Estimated by a model fitted to DFT

surrogate r2SCAN+rVV10 predicts that an InTe(100) [Fm-3m]/GaAs(100) [F-43m] stack (remark: this method failed a lab check: work of separation) has a work of separation of 0.83 J m⁻².
surrogate r2SCAN+rVV10 gives a GeTe(100) [Fm-3m]/CdO(100) [Fm-3m] stack a work of separation of 0.84 J m⁻².
surrogate r2SCAN+rVV10 predicts that Mg(0001) on MoN(10−11) (δ-MoN structure) (remark: this method has passed no lab check, and failed one on pairs that react) has a work of separation of 2.39 J m⁻².
surrogate r2SCAN+rVV10 gives Pm-3n Nb3Sn(100) on P4/nmm SrTiN2(001) (remark: this method failed a lab check: work of separation) a work of separation of 1.8 J m⁻².
surrogate r2SCAN+rVV10 gives a TiH₂(112) [I4/mmm]/TiGa₃(001) [I4/mmm] stack a work of separation of 2.35 J m⁻².
surrogate r2SCAN+rVV10 gives P63/mmc Zr2InN(0001) on Im-3m Ta(110) a work of separation of 4.24 J m⁻².
surrogate r2SCAN+rVV10 gives a Ti₂C(111) [Fd-3m]/MgBe₂N₂(0001) [P-3m1] stack (remark: this method failed a lab check: work of separation) a work of separation of 3.38 J m⁻².
surrogate r2SCAN+rVV10 gives a Ni₃P(110) [I-4]/C(0001) [P6₃/mmc] stack a work of separation of 0.4 J m⁻².
surrogate r2SCAN+rVV10 gives a SnTe(100) [Fm-3m]/CdP₂(010) [Pna2₁] stack a work of separation of 0.55 J m⁻².
surrogate r2SCAN+rVV10 predicts that a CoSi₂(110) [Fm-3m]/BiAlO₃(11-20) [R3c] stack (remark: this method failed a lab check: work of separation) has a work of separation of 2.38 J m⁻².
surrogate r2SCAN+rVV10 gives a Cr₅B₃(001) [I4/mcm]/WO₃(001) [P4/nmm] stack (remark: this method failed a lab check: work of separation) a work of separation of 3.27 J m⁻².
surrogate r2SCAN+rVV10 gives a LaGa₂(10-11) [P6/mmm]/PtAl(110) [P2₁3] stack a work of separation of 2.6 J m⁻².
surrogate r2SCAN+rVV10 gives a TiN(100) [Fm-3m]/PbSe(100) [Fm-3m] stack (remark: this method failed a lab check: work of separation) a work of separation of 0.85 J m⁻².
surrogate r2SCAN+rVV10 predicts that a Nb₂GaC(0001) [P6₃/mmc]/BaCu₂O₂(100) [I4₁/amd] stack (remark: this method failed a lab check: work of separation) has a work of separation of 2.16 J m⁻².
surrogate r2SCAN+rVV10 gives an Ag(111)/Si-ended CoSi(111) stack (remark: this method has passed no lab check, and failed one on pairs that react) a work of separation of 2.37 J m⁻².
surrogate r2SCAN+rVV10 gives an Y₂BiO₂(103) [I4/mmm]/Sn₂S₃(001) [Pnma] stack (remark: this method failed a lab check: work of separation) a work of separation of 0.9 J m⁻².
surrogate r2SCAN+rVV10 predicts that P4/nmm TaMoN(001) on P4/mmm SrNb4O6(001) has a work of separation of 1.93 J m⁻².
surrogate r2SCAN+rVV10 gives a TaN(10-11) [P-6m2]/AlGaN₂(010) [Pmc2₁] [wurtzite (10-10)] stack (remark: this method failed a lab check: work of separation) a work of separation of 3.01 J m⁻².
surrogate r2SCAN+rVV10 predicts that a Hf₂Ge(112) [I4/mcm]/CaMg₂Sb₂(0001) [P-3m1] stack (remark: this method failed a lab check: work of separation) has a work of separation of 1.6 J m⁻².
surrogate r2SCAN+rVV10 gives Pm-3m NbRh3(100) on P63/mmc Hf(0001) a work of separation of 5.93 J m⁻².
surrogate r2SCAN+rVV10 predicts that a Ta₂Si(112) [I4/mcm]/Sb(01-15) [R-3m] stack has a work of separation of 2.67 J m⁻².
surrogate r2SCAN+rVV10 predicts that I-42d AgAlS2(101) on Pm-3m BaSnO3(100) has a work of separation of 1.48 J m⁻².
surrogate r2SCAN+rVV10 predicts that I4/mmm Gd2BiO2(001) on Pm-3m Cu3Au(111) has a work of separation of 2.53 J m⁻².
surrogate r2SCAN+rVV10 predicts that a Li(110) [Im-3m]/HfO₂(111) [P2₁/c] stack (remark: this method failed a lab check: work of separation) has a work of separation of 1.22 J m⁻².